1. Ba6EuRu3O15 in Fmm2, orthorhombic: ML-r²SCAN fractional change in magnetic moment per fractional change in volume 0.16
2. Al4ReSi2Ge2Pd8W in Pmmm, orthorhombic: ML-r²SCAN ω_p,min 2.93 eV
3. Li2CdP4O12 in Pnma: ML-r2SCAN + spin-orbit coupling k-linear conduction-band spin-splitting coefficient 0.0000 eV Å
4. MnAl4Ga20Si3P12 in P4/nmm, tetragonal: ML-r²SCAN ω_p,min 0.81 eV
5. Sr9Ga2Te9S3 in Cmc21: ML-r2SCAN+rVV10 centroid of the phonon DOS 119 cm-1
6. AgAu4Sn in C2/m: ML-r²SCAN abs. cross section per particle volume (small sphere in water, 400–700 nm) 20.4 μm²/μm³
7. Hf2Rh3Cu in P-3m1: ML-r²SCAN compressional wave velocity 4.43 km/s
8. Sr2Rh4Ga3Ge in P-4m2: ML-r²SCAN position of the lowest plasmon resonance 13.0 eV
9. Zr3PdSi3 in C2/m: ML-r²SCAN T_vis of a 10 nm film 25.4 %
10. Cd4AgAu in P-4m2, tetragonal: ML-r²SCAN Debye-averaged speed of sound 1.54 km/s
11. K5Mo4SbO16 in P-1, triclinic: ML-r2SCAN + spin-orbit coupling k-linear conduction-band spin-splitting coefficient 0.0000 eV Å
12. Pt3RhIr in P-1, triclinic: ML-r²SCAN formation enthalpy with spin-orbit coupling 0.02 eV/atom
13. ZrTaNb4 in C2/m, monoclinic: ML-r²SCAN reflectivity (633 nm) 57.5 %
14. ZnO(0001)/MgLa interface: ML-r2SCAN with HSE06 band edges (remark: this method failed a lab check) p-SBH 2.89 eV
15. Sr2Au6La in Fm-3m, cubic: ML-r²SCAN reflectivity (550 nm) 54.8 %
16. AlIrSe3 in R-3, rhombohedral: ML-r2SCAN + spin-orbit coupling VB spin-splitting coefficient α 0.0000 eV Å
17. Hf4ZrMn16Cu3 in I-4m2, tetragonal: ML-r²SCAN Fermi velocity v_F (rms) 1.24 ×10⁵ m/s
18. Ta2Nb5Pd2 in P-1, triclinic: ML-r²SCAN (remark: probably metallic, and in good metals electrons carry most of the heat) amorphous limit of the lattice thermal conductivity 0.765 W m-1 K-1
19. LiBiO2 in P21/c, monoclinic: ML-HSE estimated min. direct gap 3.48 eV
20. Ir4As in I-43m, cubic: ML-r²SCAN ε_2 at 2 eV excluding the intraband (Drude) term 37.2
21. Ba2LaGaSe5 in P-1, triclinic: ML-r2SCAN and r2SCAN+rVV10 clamped-ion polarisability 39.7 Å³ per formula unit
22. Mg5Cu4Ga in P4/mmm, tetragonal: ML-r²SCAN L* 93.5
23. Sr2V3O8 in P6322, hexagonal, T/K = 300: ML-r2SCAN+U lattice thermal conductivity (k_L) 2.50 W m-1 K-1
24. ScPt4Si2 in P42/mnm, tetragonal: ML-r²SCAN unscreened plasma energy of the conduction electrons 3.73 eV